Estimated by a model fitted to DFT

[ML-r2SCAN+rVV10] hexagonal YCu5(10-10) with a fcc Ag(100) overlayer: work per unit area to separate the interface into two free surfaces = 2.28 J/m²
[ML-r2SCAN+rVV10] η′-Cu6Sn5(100) with a fcc Pd(111) overlayer: work per unit area to separate the interface into two free surfaces = 3.21 J/m²
[ML-r2SCAN+rVV10] monoclinic Gd3BiO3(20-1) with a L12 Ni3Si(100) overlayer (remark: this method failed a lab check: work of separation): work per unit area to separate the interface into two free surfaces = 2.85 J/m²
[ML-r2SCAN+rVV10] hexagonal Ta2GaC(0001) with a B2 ErMg(111) overlayer: work per unit area to separate the interface into two free surfaces = 3.5 J/m²
[ML-r2SCAN+rVV10] orthorhombic La3TaO7(110) with a hexagonal BaAgP(0001) overlayer: work per unit area to separate the interface into two free surfaces = 1.81 J/m²
[ML-r2SCAN+rVV10] trigonal Li2CeP2(0001) with an orthorhombic BaCu2Se2(100) overlayer: work per unit area to separate the interface into two free surfaces = 1.19 J/m²
[ML-r2SCAN+rVV10] Fm-3m Cu(100) on I-42m Cu2HgSiTe4(110) (remark: this method failed a lab check: work of separation): work per unit area to separate the interface into two free surfaces = 1.51 J/m²
[ML-r2SCAN+rVV10] perovskite YScO3(100) with a tetragonal TiAl3(001) overlayer (remark: this method failed a lab check: work of separation): work per unit area to separate the interface into two free surfaces = 1.78 J/m²